ML-HSE06 hybrid DFT predicts that NiMn2Te4 (Fd-3m) has a predicted band gap of 0.00 eV.
ML-HSE06 hybrid DFT gives C8H8AgF3N4O3Te (P-1) a predicted band gap of 3.35 eV.
ML-HSE06 hybrid DFT gives SrAl6Ge2 (C222) a predicted band gap of 0.00 eV.
ML-HSE06 hybrid DFT gives SnNb2O5 (P1) a predicted band gap of 0.46 eV.
ML-HSE06 hybrid DFT gives CsTh2P3 (P-3m1) a predicted band gap of 1.32 eV.
ML-DD-r2SCANH with spin-orbit coupling gives Ba3Ti3O6(BO3)2 (P-62m) a predicted band gap of 4.53 eV.
ML-PBE0 predicts that Sr16Sn7VO32 (P2/m) has a predicted band gap of 3.78 eV.
ML-HSE06 hybrid DFT predicts that Na6Sb3H4Au3O14 (P-1) has a predicted band gap of 2.75 eV.